{"formula": "SrLi2GaCuO4", "sg": "C2/c", "case": "Cu and Sr on each other's sites, charge: 0", "xc": "ML-r²SCAN+U", "formation energy of a close antisite pair [eV]": 2.50}
{"formula": "Sc2Zr5O13", "sg": "R3", "case": "pair of Zr_Sc and Sc_Zr antisite defects, charge: 0", "xc": "ML-r²SCAN", "formation energy of a close antisite pair [eV]": 0.15}
{"formula": "ErPdGe", "sg": "P-62m", "case": "Pd and Ge on each other's sites, charge: 0", "xc": "ML-r²SCAN", "formation energy of a close antisite pair [eV]": 1.28}
{"formula": "NiCuIn3", "sg": "P3m1", "case": "pair of Ni_Cu and Cu_Ni antisite defects, charge: 0", "xc": "ML-r²SCAN", "formation energy of a close antisite pair [eV]": 0.25}
{"formula": "Rh3W", "sg": "Fm-3m", "case": "pair of Rh_W and W_Rh antisite defects, charge: 0", "xc": "ML-r²SCAN", "formation energy of a close antisite pair [eV]": 0.97}
{"formula": "YVGa", "sg": "Pnma", "case": "pair of Ga_Y and Y_Ga antisite defects, charge: 0", "xc": "ML-r²SCAN", "formation energy of a close antisite pair [eV]": 3.19}
{"formula": "Nb2FeCo2AgO10", "sg": "R-3m", "case": "Ag and Fe on each other's sites, charge: 0", "xc": "ML-r²SCAN", "formation energy of a close antisite pair [eV]": 1.78}
{"formula": "Ga2Sc4O9", "sg": "P-3c1", "case": "pair of Sc_Ga and Ga_Sc antisite defects, charge: 0", "xc": "ML-r²SCAN", "formation energy of a close antisite pair [eV]": -0.01}
{"formula": "NbWSi", "sg": "Pnma", "case": "pair of W_Nb and Nb_W antisite defects, charge: 0", "xc": "ML-r²SCAN", "formation energy of a close antisite pair [eV]": 0.54}
{"formula": "Mo3HfB3", "sg": "Cmcm", "case": "pair of Mo_Hf and Hf_Mo antisite defects, charge: 0", "xc": "ML-r²SCAN", "formation energy of a close antisite pair [eV]": 0.72}
{"formula": "calcium pyrotantalate (Ca2Ta2O7)", "sg": "P21", "case": "pair of Ca_Ta and Ta_Ca antisite defects, charge: 0", "xc": "ML-r²SCAN", "formation energy of a close antisite pair [eV]": 2.73}
{"formula": "CsRbTi2Tl2O6", "sg": "P-4m2", "case": "pair of O_Ti and Ti_O antisite defects, charge: 0", "xc": "ML-r²SCAN", "formation energy of a close antisite pair [eV]": 7.78}
{"formula": "BaSrCaAg", "sg": "P4mm", "case": "pair of Ba_Ca and Ca_Ba antisite defects, charge: 0", "xc": "ML-r²SCAN", "formation energy of a close antisite pair [eV]": -0.03}
{"formula": "Ti3Al2Rh2", "sg": "Immm", "case": "pair of Al_Rh and Rh_Al antisite defects, charge: 0", "xc": "ML-r²SCAN", "formation energy of a close antisite pair [eV]": 0.67}
{"formula": "Y4Cu3Bi8", "sg": "P-4m2", "case": "pair of Bi_Y and Y_Bi antisite defects, charge: 0", "xc": "ML-r²SCAN+rVV10", "formation energy of a close antisite pair [eV]": 2.41}
{"formula": "Hf2TiO5", "sg": "Pca21", "case": "pair of Ti_Hf and Hf_Ti antisite defects, charge: 0", "xc": "ML-r²SCAN", "formation energy of a close antisite pair [eV]": 0.40}